Surrogate-model predictions

estimated HSE06 run on cubic yttrium(III) oxide in #206, (Si_Y + Sr_Y) complex finished: binding energy (positive if they attract) (Si_Y(+2) + Sr_Y(0) → Si_Y–Sr_Y(+2)) = 0.69 eV
ML-predicted HSE06 run on zinc blende gallium(III) phosphide in #216, (Be_Ga + Oᵢ) complex finished: binding energy (positive if they attract) (Be_Ga(-1) + O_i(0) → Be_Ga–O_i(-1)) = 0.38 eV
ML-estimated HSE06 run on zinc blende SiGe in #216, (Si_Ge + Mnᵢ) complex, compositionally ordered alloy finished: binding energy (positive if they attract) (Fermi level at mid-gap) = 0.48 eV
ML-r2SCAN run on wurtzite aluminum nitride, diffusion of nitrogen-site selenium via nitrogen vacancies, q=0 finished: migration barrier = 5.05 eV
ML-HSE06 run on 4H-SiC in P63mc, Be on Si's site next to interstitial N (remark: shallow levels aren't counted) finished: transition level above valence band (-1/-2) = 2.58 eV
surrogate HSE06 run on wurtzite gallium(III) nitride, (O_N + Y_Ga) complex finished: binding energy (positive if they attract) (between neutral defects) = 0.45 eV
ML-estimated HSE06 run on ZB gallium(III) arsenide, (Ca_Ga + Fᵢ) complex finished: binding energy (positive if they attract) (between neutral defects) = 1.06 eV
estimated HSE06 run on ferroelectric orthorhombic hafnium dioxide, (In_Hf + Si_Hf) complex finished: binding energy (positive if they attract) (In_Hf(-1) + Si_Hf(-2) → In_Hf–Si_Hf(-3)) = -0.03 eV